# Output of a DFT surrogate for possibly hypothetical materials (not calculations)

ML-DFT-r2SCAN gives non-crystalline Zr–Ca–O (30.1 at.% Zr, 4.9 at.% Ca and 65 at.% O) (remark: a learned potential made the glass) a static dielectric constant of 22.4.
ML-DFT-r2SCAN predicts that melt-quenched amorphous Ba₇₈H₁₈O₄ (ρ = 2.391 g/cm³) (remark: a learned potential made the glass) has a static dielectric constant of 15.5.
ML-DFT-r2SCAN gives melt-quenched amorphous BYOxNy (B:Y = 69:31, O:N = 55:45) (remark: a learned potential made the glass) a static dielectric constant of 10.4.
ML-DFT-r2SCAN gives melt-quenched amorphous AlSiBaHfOxNy (Al:Si:Ba:Hf = 33:28:23:16, O:N = 58:42) (remark: a learned potential made the glass) a static dielectric constant of 11.8.
ML-DFT-r2SCAN predicts that melt-quenched amorphous B₀.₃₉Si₀.₃₄Li₀.₂₇O₁.₄ (remark: a learned potential made the glass) has a static dielectric constant of 4.92.
ML-DFT-r2SCAN predicts that melt-quenched amorphous Zr₀.₈₃Ti₀.₁₇O₂ (remark: a learned potential made the glass) has a static dielectric constant of 24.7.
ML-DFT-r2SCAN predicts that melt-quenched amorphous As₄₅S₁₅Sb₄₀ (remark: a learned potential made the glass) has a static dielectric constant of 29.4.
ML-DFT-r2SCAN predicts that melt-quenched amorphous AlSiOxNy (Al:Si = 52:48, O:N = 54:46) (remark: a learned potential made the glass) has a static dielectric constant of 8.3.
ML-DFT-r2SCAN predicts that melt-quenched amorphous Ga₀.₈₁B₀.₁Ti₀.₀₉O₁.₅₄₅ (remark: a learned potential made the glass) has a static dielectric constant of 11.3.
ML-DFT-r2SCAN predicts that melt-quenched amorphous B₀.₆₁Al₀.₁₉Ti₀.₁₄Si₀.₀₆O₁.₆ (remark: a learned potential made the glass) has a static dielectric constant of 5.52.
ML-DFT-r2SCAN gives melt-quenched amorphous Ti₀.₄₆Hf₀.₂₉Nb₀.₂₅O₂.₁₂₅ (remark: a learned potential made the glass) a static dielectric constant of 24.5.
ML-DFT-r2SCAN predicts that amorphous Al47Ta44Hf9 oxide (remark: a learned potential made the glass) has a static dielectric constant of 13.2.